# Surrogate-model predictions for known or invented materials

Ca2Zr2N2S3 (C2/m) by ML-DFT-r2SCAN => shear modulus μ 48.2 GPa